Estimated by a model fitted to DFT

P63/mmc InGaO3(0001) on Pnma SrGd2O4(100) / ML-estimated r2SCAN+rVV10 / separation work 2.1 J m⁻²
Tc(101̄0) deposited on Ba₂In₂O₅(100) / ML-estimated r2SCAN+rVV10 (remark: this method failed a lab check: work of separation) / separation work 2.59 J m⁻²
Fd-3m C(100) on R-3c InF3(10-14) / ML-estimated r2SCAN+rVV10 / separation work 1.59 J m⁻²
CaCN₂(011̄2) deposited on Ba₄As₂O(101) / ML-estimated r2SCAN+rVV10 / separation work 0.48 J m⁻²
LaScO₃(100) deposited on LaLuO₃(100) / ML-estimated r2SCAN+rVV10 / separation work 2.8 J m⁻²
Cd(0001) deposited on MoSi₂(001) / ML-estimated r2SCAN+rVV10 (remark: this method has passed no lab check, and failed one on pairs that react) / ideal work of separation (W_sep) 1.46 J m⁻²
Fm-3m Cu(111) on R-3m Ca2PI(10-14) / ML-estimated r2SCAN+rVV10 (remark: this method failed a lab check: work of separation) / separation work 1.16 J m⁻²
Rh₂P(100) deposited on NaMgF₃(101) / ML-estimated r2SCAN+rVV10 (remark: this method failed a lab check: work of separation) / separation work 0.92 J m⁻²
Pm-3m TmIn3(110) on P3121 BeF2(01-11) / ML-estimated r2SCAN+rVV10 (remark: this method failed a lab check: work of separation) / separation work 1.04 J m⁻²
Pd(110) deposited on Ag₂SO₄(011) / ML-estimated r2SCAN+rVV10 (remark: this method failed a lab check: work of separation) / separation work 1.63 J m⁻²
Rh₂P(110) deposited on LiTl(110) / ML-estimated r2SCAN+rVV10 / separation work 2.23 J m⁻²
Ni(111) deposited on InSe(0001) (P6₃/mmc) / ML-estimated r2SCAN+rVV10 (remark: this method failed a lab check: work of separation) / separation work 1.08 J m⁻²
InN(112̄0) deposited on InGaO₃(112̄0) / ML-estimated r2SCAN+rVV10 / separation work 2.71 J m⁻²
Au(001) deposited on zinc blende-type BN(110) / ML-estimated r2SCAN+rVV10 (remark: this method failed its lab check) / ideal work of separation (W_sep) 0.8 J m⁻²
BaMoO₃(100) deposited on NbSe₂(0001) / ML-estimated r2SCAN+rVV10 / separation work 1.41 J m⁻²
ZnTiO₃(101̄4) deposited on cubic HfO₂(110) / ML-estimated r2SCAN+rVV10 / separation work 1.93 J m⁻²
TiSi₂(001) (Cmcm) deposited on PbS(110) / ML-estimated r2SCAN+rVV10 (remark: this method failed a lab check: work of separation) / separation work 0.93 J m⁻²
NdCd(111) deposited on YGa₂(0001) / ML-estimated r2SCAN+rVV10 / separation work 2.25 J m⁻²
CaF₂(110) deposited on LaSeF(101̄0) / ML-estimated r2SCAN+rVV10 / separation work 0.68 J m⁻²
Cmc21 Si2N2O(110) on P4/nmm LaCuOSe(101) / ML-estimated r2SCAN+rVV10 / separation work 1.34 J m⁻²
Rh(001) deposited on MoB₂(011̄2) / ML-estimated r2SCAN+rVV10 (remark: this method has passed no lab check, and failed one on pairs that react) / ideal work of separation (W_sep) 4.84 J m⁻²
PdCu₃(100) deposited on Li₃NbO₄(100) / ML-estimated r2SCAN+rVV10 (remark: this method failed a lab check: work of separation) / separation work 0.8 J m⁻²
Fm-3m LaS(100) on I41/amd Sn(101) / ML-estimated r2SCAN+rVV10 / separation work 1.29 J m⁻²
I-42m Cu2ZnGeS4(001) on Pnma GeSe(001) / ML-estimated r2SCAN+rVV10 / separation work 0.49 J m⁻²